Estimates, from a fitted model

For each compound: ML-estimated thermal conductivity [W/(cm K)]; ML-estimated enthalpy of formation [eV atom⁻¹]
PrNiAs 0.077 -1.1
Na2YLuF8 0.0342 -4.0
K4CoO3 0.0184 -1.4
Cd0.67Mg0.33Se 0.0296 -1.0
H4WSeBr6 0.0117 -0.44
Sr3BiAs 0.0102 -1.1
Zn0.02Cd0.98S 0.097 -0.78
Ni2Ge3S3 0.0432 -0.37
ordered Sr0.5Ca0.5F2 (space group I41/a, #88) 0.0414 -4.2
In3AsS3 0.0166 -0.62
Ba3CaCd6SiN8 0.0180 -0.46
Ba3Na6Si3As2P6 0.0127 -0.77
Ti2CoS4 (space group Pca21, #29) 0.0213 -1.3
PrCdSnSb2As 0.0094 -0.56
Er2Bi0.1Si1.9O7 0.0392 -3.5
V0.9Mn0.1Si2 0.130 -0.39
MnH3TiCl3 0.0263 -1.1
Sc0.9Fe0.1AsO4 (space group I41/amd, #141) 0.073 -2.5
TbZrAg2BiO6 0.0087 -2.2
Sn0.08Ga0.92 0.363 -0.04
Sc2Ge2O7 (space group C2/m) 0.078 -2.9
LiDySe2 0.0217 -1.9
Sr2Bi2S5 0.0095 -1.2
Sc3B5O12 0.140 -3.2